Estimated by a model fitted to DFT

According to ML-predicted r²SCAN+rVV10, hexagonal YGa2(10-11) grown on rhombohedral PtTe(0001) has a work of separation (WoS) of 1.11 J/m².
At the ML-predicted r²SCAN+rVV10 level, tetragonal Nb5Ge3(110) grown on cubic RbAu(110) (remark: this method failed a lab check: work of separation) shows a work of separation (WoS) of 1.4 J/m².
At the ML-predicted r²SCAN+rVV10 level, tetragonal CoGa3(001) grown on tetragonal Ni3P(100) shows a work of separation (WoS) of 3.45 J/m².
At the ML-predicted r²SCAN+rVV10 level, rutile-type RuO2(101) grown on zircon-type NbBO4(110) (remark: this method failed a lab check: work of separation) shows a work of separation (WoS) of 1.43 J/m².
At the ML-predicted r²SCAN+rVV10 level, body-centered cubic Nb(110) grown on cubic Y3Al5O12(110) (remark: this method failed a lab check: work of separation) shows a work of separation (WoS) of 2.12 J/m².
At the ML-predicted r²SCAN+rVV10 level, tetragonal AlGaAs2(100) [zincblende (110)] grown on orthorhombic LaOS(111) shows a work of separation (WoS) of 0.51 J/m².
According to ML-predicted r²SCAN+rVV10, orthorhombic Pd2B(010) grown on rutile-type RuO2(100) has a work of separation (WoS) of 3.52 J/m².
According to ML-predicted r²SCAN+rVV10, trigonal La2O3(01-11) grown on A-Nd2O3(01-11) has a work of separation (WoS) of 2 J/m².
At the ML-predicted r²SCAN+rVV10 level, the Y2SiO5(001) (X2 oxyorthosilicate structure)/Fe(110) interface (remark: this method failed a lab check: a work of adhesion's change between two substrates) shows an interfacial cleavage energy of 1.11 J/m².
According to ML-predicted r²SCAN+rVV10, Pm-3n Nb3Ge(111) on P63mc CdSe(10-10) (remark: this method failed a lab check: work of separation) has a work of separation (WoS) of 1.73 J/m².
At the ML-predicted r²SCAN+rVV10 level, CrB-type NiB(010) grown on cubic ZrMo2(100) shows a work of separation (WoS) of 4.04 J/m².
According to ML-predicted r²SCAN+rVV10, rhombohedral Ni3C(01-12) grown on orthorhombic FeP2(001) (remark: this method failed a lab check: work of separation) has a work of separation (WoS) of 3.82 J/m².
According to ML-predicted r²SCAN+rVV10, tetragonal BaSrTi2O6(110) [perovskite (100)] grown on cubic Cu3NbS4(100) has a work of separation (WoS) of 1.03 J/m².
According to ML-predicted r²SCAN+rVV10, the Y2O3(110) (bixbyite structure)/NiAl(110) interface (remark: this method failed a lab check: a work of adhesion's change between two substrates) has an interfacial cleavage energy of 1.29 J/m².
At the ML-predicted r²SCAN+rVV10 level, rhombohedral MoS2(0001) grown on rhombohedral LaAlO3(01-12) shows a work of separation (WoS) of 0.45 J/m².
At the ML-predicted r²SCAN+rVV10 level, tetragonal Li2CN2(101) grown on rhombohedral MgCN2(11-20) shows a work of separation (WoS) of 0.66 J/m².
According to ML-predicted r²SCAN+rVV10, rhombohedral RbLaS2(10-14) grown on cubic ZnSe(110) has a work of separation (WoS) of 0.44 J/m².
At the ML-predicted r²SCAN+rVV10 level, Fm-3m ZrB12(100) on Cmcm ScGe(111) shows a work of separation (WoS) of 2.66 J/m².
According to ML-predicted r²SCAN+rVV10, hexagonal CuS(0001) grown on cubic CeO2(111) (remark: this method failed a lab check: work of separation) has a work of separation (WoS) of 1.26 J/m².
According to ML-predicted r²SCAN+rVV10, tetragonal CdSnAs2(100) grown on tetragonal AgGaSe2(101) has a work of separation (WoS) of 0.68 J/m².
At the ML-predicted r²SCAN+rVV10 level, cubic Si(111) grown on cubic ThO2(111) shows a work of separation (WoS) of 1.17 J/m².
At the ML-predicted r²SCAN+rVV10 level, H-phase Ti2AlN(0001) grown on cubic ScPdSb(100) (remark: this method failed a lab check: work of separation) shows a work of separation (WoS) of 2.84 J/m².
According to ML-predicted r²SCAN+rVV10, hexagonal Tm(0001) grown on α-GaF3(0001) (remark: this method failed a lab check: work of separation) has a work of separation (WoS) of 3.71 J/m².
At the ML-predicted r²SCAN+rVV10 level, the ZrO2(001) (baddeleyite structure)/Ce(111) interface (remark: this method failed a lab check: a work of adhesion's change between two substrates) shows an interfacial cleavage energy of 2.1 J/m².
According to ML-predicted r²SCAN+rVV10, hexagonal BaNiO3(11-20) grown on cubic Ag2O(100) has a work of separation (WoS) of 1.33 J/m².
At the ML-predicted r²SCAN+rVV10 level, cubic TiRu(100) grown on cubic YPd3(100) shows a work of separation (WoS) of 4.57 J/m².
At the ML-predicted r²SCAN+rVV10 level, α-Li3N(11-20) grown on orthorhombic MoO3(100) shows a work of separation (WoS) of 1.65 J/m².
At the ML-predicted r²SCAN+rVV10 level, chalcopyrite CuAlTe2(110) grown on trigonal Te(10-10) shows a work of separation (WoS) of 0.47 J/m².
According to ML-predicted r²SCAN+rVV10, tetragonal FeNi(101) grown on hexagonal ZnS(0001)A (remark: this method failed a lab check: work of separation) has a work of separation (WoS) of 1.47 J/m².
At the ML-predicted r²SCAN+rVV10 level, tetragonal Co2B(211) grown on tetragonal Ni2B(211) shows a work of separation (WoS) of 5.05 J/m².
At the ML-predicted r²SCAN+rVV10 level, hexagonal CuS(0001) grown on cubic HfRu(110) shows a work of separation (WoS) of 3.57 J/m².
At the ML-predicted r²SCAN+rVV10 level, face-centered cubic Pt(110) grown on orthorhombic SnS(100) (remark: this method failed a lab check: work of separation) shows a work of separation (WoS) of 2.28 J/m².